Output of a DFT surrogate for possibly hypothetical materials (not simulated directly):

Ta$_2$AlC(0001) [P6$_3$/mmc] deposited on GaF$_3$(10$\bar{1}$4) [R$\bar{3}$c] by ML-r2SCAN+rVV10 => interface dipole potential -2.14 eV
P4/nmm WO3(001) on Pnma Sr2Sn(100) by ML-r2SCAN+rVV10 => interface dipole potential 3.67 eV
Mg$_2$Ge(110) [Fm$\bar{3}$m] deposited on SrPo(100) [Fm$\bar{3}$m] by ML-r2SCAN+rVV10 => interface dipole potential 0.74 eV
LaNbO$_4$(110) [C2/c] deposited on GeO$_2$(10$\bar{1}$1) [P3$_1$21] by ML-r2SCAN+rVV10 => interface dipole potential -2.88 eV
Pm-3m HoMg(111) on C2/m Ga2O3(100) by ML-r2SCAN+rVV10 => interface dipole potential -1.08 eV
RbHoO$_2$(0001) [R$\bar{3}$m] deposited on Mg$_2$PN$_3$(100) [Cmc2$_1$] by ML-r2SCAN+rVV10 => interface dipole potential -0.60 eV
KNbO$_3$(010) [Amm2] deposited on Ag$_2$ZnSnS$_4$(103) [I$\bar{4}$2m] by ML-r2SCAN+rVV10 => interface dipole potential -1.15 eV
La$_2$O$_2$Se(0001) [P$\bar{3}$m1] deposited on BaS$_3$(100) [P$\bar{4}$2$_1$m] by ML-r2SCAN+rVV10 => interface dipole potential -0.65 eV
AcH$_2$(111) [Fm$\bar{3}$m] deposited on PbS(111) [Fm$\bar{3}$m] by ML-r2SCAN+rVV10 => interface dipole potential -0.69 eV
CsCl(100) [Pm$\bar{3}$m] deposited on CaO$_2$H$_2$(0001) [P$\bar{3}$m1] by ML-r2SCAN+rVV10 => interface dipole potential 0.98 eV
I4/mmm Ba4As2O(101) on P3121 BaZnO2(0001) by ML-r2SCAN+rVV10 => interface dipole potential -0.71 eV
Ca$_3$SnO(100) [Pm$\bar{3}$m] deposited on GaP(100) [F$\bar{4}$3m] by ML-r2SCAN+rVV10 => interface dipole potential -2.24 eV
Nb(110) [Im$\bar{3}$m] deposited on FeAs$_2$(101) [Pnnm] by ML-r2SCAN+rVV10 => interface dipole potential -0.02 eV
Ba$_2$SnO$_4$(001) [I4/mmm] deposited on BaZnOS(110) [Cmcm] by ML-r2SCAN+rVV10 => interface dipole potential -1.76 eV
BiNbO$_4$(010) [Pnna] deposited on SnSe(100) [Pnma] by ML-r2SCAN+rVV10 => interface dipole potential -0.87 eV
BaAu$_2$O$_4$(112) [I4$_1$/a] deposited on InGaO$_3$(10$\bar{1}$0) [P6$_3$/mmc] by ML-r2SCAN+rVV10 => interface dipole potential 0.30 eV